Approximate values from a learned model for possibly hypothetical materials.

ML-r²SCAN run on Ag1 Au1 Nb2 (space group P4mm, no. 99) finished: predicted band gap with spin-orbit coupling = 0.00 eV
ML-r²SCAN run on aluminum orthoniobate (space group P2₁/c, no. 14) finished: predicted least direct gap slope with log volume = -0.52 eV
ML-r²SCAN run on Ga3 Pt1 Sc1 (space group Pm-3m, no. 221) finished: interband ε2 (2 eV) = 21.1
ML-r²SCAN run on Ni3PdPt12 (space group P4/mmm), (001) surface finished: tensile surface stress averaged over directions = 2.51 N/m